# Estimates from a network trained on simulations (not simulated directly)

With ML-r2SCAN, we obtain for an AgTa/a-SiO2 stack (remark: a learned potential made the glass) a W_sep (unrelaxed) of 0.45 J/m2. With ML-r2SCAN, we obtain for a crystalline Cu3Ta/a-HfSiO4 stack (remark: a learned potential made the glass) a W_sep (unrelaxed) of 1.78 J/m2. Calculations on a Sn3Hf/a-HfSiO4 stack with ML-r2SCAN (remark: a learned potential made the glass) yield a W_sep (unrelaxed) of 0.41 J/m2. Calculations on a crystalline ScW/a-ZrO2 stack with ML-r2SCAN (remark: a learned potential made the glass) yield a W_sep (unrelaxed) of 4.65 J/m2.